## Ag2 Ga1 Pt1 (R3m)
ML-DFT-r2SCAN results
reflectance at 650 nm: 72 %